Surrogate-model predictions (not simulated directly):

## GeIr2O5 (space group Cc)
ML-HSEsol results
cell volume per atom: 10.6 Å3/atom

## SrRuAlGe₂ (space group I4̄m2)
ML-r2SCAN results
cell volume per atom: 19.5 Å3/atom